Machine-learning estimates, not calculations

| Formula | Functional | Remark | Work of separation W_sep [J/m^2] |
|---|---|---|---|
| Te₂O₅(001)/RhF₃(011̄2) junction | estimated r2SCAN+rVV10 | - | 2.03 |
| SrGa₄(112)/ZnIn₂Te₄(100) junction | estimated r2SCAN+rVV10 | this method failed a lab check: work of separation | 0.76 |
| R-3m PtCoO2(01-12) on I4/mmm Cs2HgO2(110) | estimated r2SCAN+rVV10 | this method failed a lab check: work of separation | 0.84 |
| ScRh₃(100)/Cu₂HgSiTe₄(001) junction | estimated r2SCAN+rVV10 | this method failed a lab check: work of separation | 2.32 |
| TiAl(101)/rhombohedral CuAlO₂(011̄2) junction | estimated r2SCAN+rVV10 | this method failed a lab check: work of separation | 1.69 |
| ThNi₂(101̄0)/YOF(0001) junction | estimated r2SCAN+rVV10 | this method failed a lab check: work of separation | 0.69 |
| TiAlN₂(001) [rock salt (100)]/YCu₅(101̄0) junction | estimated r2SCAN+rVV10 | - | 2.19 |
| Fm-3m Co(100) on Pm-3m Ba3SnO(110) | estimated r2SCAN+rVV10 | - | 0.95 |